A fitted model's guesses (not calculations)

Calculations on LiMgAuGa2O5 (space group P2_1/m) with ML-DFT-HSE06 yield a predicted bandgap of 2.2 eV.

With ML-DFT-HSE06, we obtain for NaAc(NH2)4 (space group C2/c) a predicted bandgap of 3.8 eV.

With ML-DFT-HSE06, we obtain for RaLuSi4N7 (space group P63mc) a predicted bandgap of 4.2 eV.

With ML-DFT-HSE06, we obtain for LiPb2IO6 (space group C2/m) a predicted bandgap of 4.1 eV.